ML-r2SCAN+rVV10 predicts that a cubic Rb2PtCl6(111)/trigonal SrMg2N2(0001) stack (remark: this method failed a lab check) has a work of separation W<sub>sep</sub> of 0.6 J/m².